According to ML-hybrid DFT (HSE06), YCu₃(OH)₆F₃ (P3̄m1) has an ion-clamped dielectric constant of 2.89.
At the ML-DFT (r2SCAN) level, langasite-type Ca₃Al₃NbSi₂O₁₄ shows a clamped-ion permittivity ε_∞ computed with the r2SCAN functional of 3.17.